At the ML-r²SCAN level, Th3Sc3Mn6Al6Zn [P-42m] shows a predicted band gap of 0.0 eV.